Surrogate-model predictions

| Formula | Symmetry | Case | Method | Remark | Result |
|---|---|---|---|---|---|
| 4H-SiC | P63mc | As on C's site next to Ge on C's site | ML-predicted HSE06 | shallow levels aren't counted | transition level above valence band (+2/+1) 0.16 eV |
| zinc-blende GaAs | - | Sn occupying one Ga site as a nearest neighbour of Se substituting for As | ML-estimated HSE06 | - | charge-conserving binding energy for Se_As(+1) + Sn_Ga(+1) → Se_As–Sn_Ga(+2) -0.48 eV |
| wurtzite GaN | - | Au in interstitial configuration with charge -1 | estimated r2SCAN | - | migration energy 0.87 eV |
| cubic ZnSe | - | Al_Zn-Br_Se pair | estimated HSE06 | - | binding energy, neutral complex from neutral partners -0.22 eV |
| c-In2O3 | - | nearest-neighbor pair of a missing O atom and an Y_In substitution | ML-HSE06 | - | binding energy of the complex formed via Y_In(0) + v_O(+2) → Y_In–v_O(+2) -0.14 eV |
| zircon (ZrSiO4) | - | Y replacing a Zr atom beside Ca replacing a Zr atom | ML-predicted HSE06 | - | binding energy with pair and constituents neutral 0.51 eV |
| W | Im-3m | Li on the W site paired with a W vacancy, bcc | ML-estimated r2SCAN | - | migration barrier 1.73 eV |
| corundum (Al2O3) | - | tellurium atom occupying an oxygen site beside chlorine at an oxygen site | ML-predicted HSE06 | shallow levels aren't counted | transition level below conduction band (+4/+3) 7.79 eV |
| β-Ga2O3 | - | Sr on the Ga sublattice directly beside the W-on-Ga substitution | ML-estimated HSE06 | - | binding energy (positive if they attract) (Sr_Ga(-1) + W_Ga(+2) → Sr_Ga–W_Ga(+1)) 0.85 eV |
| rutile SnO2 | - | nearest-neighbor pair of substitutional tantalum on the tin sublattice and a sodium atom occupying a tin site | ML-estimated HSE06 | - | binding energy at E_F = the conduction band's bottom 1.8 eV |
| cubic BN | - | Sr_B-C_i complex | surrogate HSE06 | - | binding energy associated with Sr_B(0) + C_i(+1) → Sr_B–C_i(+1) 2.65 eV |
| β-silicon nitride | - | complex formed by Zn at the Si position and vanadium in an interstitial position | ML-estimated HSE06 | shallow levels aren't counted | transition level above valence band (+1/0) 0.73 eV |
| monoclinic ZrO2 | - | 1NN complex of the Cl-on-O substitution with Mn at an interstitial site | ML-HSE06 | - | binding energy of the +2 complex -0.01 eV |
| wurtzite AlN | - | first-neighbour pair formed by one C atom in place of a host Al atom and the B_Al substitutional defect | ML-HSE06 | - | binding energy with the Fermi level at the valence band's top 0.42 eV |
| 2H-WS2 | P63/mmc | one Al atom in place of a host W atom next to one B atom in place of a host W atom | ML-estimated HSE06 | - | defect-pair binding energy for Al_W(-1) + B_W(-1) → Al_W–B_W(-2) 0.15 eV |
| Si2N2O | Cmc21 | Hf substituting for Si next to Nb at a Si site | ML-HSE06 | shallow levels aren't counted | E(-2/-3) − E_VBM 6.46 eV |
| cubic CdTe | - | Si on Te's site next to a vacancy of Cd | estimated HSE06 | shallow levels aren't counted | 0/-2 level relative to the VBM 0.9 eV |
| GaSb-I | - | barium in place of one gallium atom paired with fluorine substituting for antimony | surrogate HSE06 | - | binding energy (positive if they attract) (Ba_Ga(-1) + F_Sb(+2) → Ba_Ga–F_Sb(+1)) 1.84 eV |
| cubic Y2O3 | Ia-3 | Si on Y's site next to Ti on Y's site | ML-HSE06 | shallow levels aren't counted | (+1/0) level measured from the valence band maximum 4.57 eV |
| silicon | - | extra Na atom between lattice sites adjacent to H at an interstitial site | estimated HSE06 | - | binding energy (attraction positive) for H_i(-1) + Na_i(+1) → H_i–Na_i(0) 1 eV |
| CaF2 | Fm-3m | B-on-Ca substitution immediately neighbouring one Sn atom in place of a host Ca atom | surrogate HSE06 | - | defect-pair binding energy for B_Ca(-1) + Sn_Ca(-1) → B_Ca–Sn_Ca(-2) 1.49 eV |
| InGaZnO4 | P2/m | Li substituting for In paired with Si on the Ga site, an ordered alloy | surrogate HSE06 | - | binding energy associated with Li_In(0) + Si_Ga(+1) → Li_In–Si_Ga(+1) 0.26 eV |
| zinc-blende GaP | - | Co on interstitial sites in charge state +1 | ML-predicted HSE06 | - | hopping barrier for long-range diffusion 0.73 eV |
| anatase TiO2 | I41/amd | Ta on Ti's site next to interstitial Fe | ML-predicted HSE06 | - | Fermi-level-dependent binding energy at mid-gap -0.21 eV |